Surrogate-model predictions

Within estimated r2SCAN+rVV10, the Im-3m W(110)/P-6m2 LiPd(0001) interface is found to have an ideal work of separation (W_sep) of 4.02 J/m^2.
Within estimated r2SCAN+rVV10, La(001) bonded to diamond-structured C(110) (remark: this method failed its lab check) is found to have a separation work of 3.76 J/m^2.
the Cmcm YSi(010)/P42/nmc Nb4O5(201) interface was studied in estimated r2SCAN+rVV10, where its ideal work of separation (W_sep) equals 1.73 J/m^2.
Within estimated r2SCAN+rVV10, the Fddd TiSi2(001)/Pm-3m LuPd(110) interface is found to have an ideal work of separation (W_sep) of 2.7 J/m^2.